Estimated by a model fitted to DFT

ML-predicted HSE06 run on α-Al2O3 [R-3c], first-neighbour pair formed by an extra Cu atom between lattice sites and a single O interstitial (remark: shallow levels aren't counted) finished: -1/-3 thermodynamic level (from VBM) = 7.84 eV
ML-HSE06 run on HfZrO4 [Pc], complex of beryllium replacing a hafnium atom and a hafnium vacancy, an ordered alloy (remark: shallow levels aren't counted) finished: transition level above valence band (-3/-4) = 2.06 eV